Estimates for ideal, clean interfaces

crystal  method  remark  work of separation [J/m²]
I-42d CuInSe2(110) on I-43m Li3NbO4(110)  estimated r²SCAN+rVV10  -  0.6
SiC(100) [F4̄3m] with a β-DyH₂(111) overlayer  estimated r²SCAN+rVV10  this method failed a lab check: work of separation  3.5
hexagonal Ru(0001) with a cubic Laves phase LuIr₂(100) overlayer  estimated r²SCAN+rVV10  -  4.2
cubic LuMg(111) with a tetragonal Ti₅Se₄(110) overlayer  estimated r²SCAN+rVV10  -  1.5
I4/mcm Ta2Ni(101) on Fm-3m CaO(100)  estimated r²SCAN+rVV10  this method failed a lab check: work of separation  1.5
cubic RhSi(100) with a monoclinic TiO(201̄) overlayer  estimated r²SCAN+rVV10  -  2.6
tetragonal Li₂CN₂(101) with a hexagonal Be(101̄0) overlayer  estimated r²SCAN+rVV10  this method failed a lab check: work of separation  0.7
cubic CsPbCl₃(110) with a cubic ScPt(110) overlayer  estimated r²SCAN+rVV10  this method failed a lab check: work of separation  1.1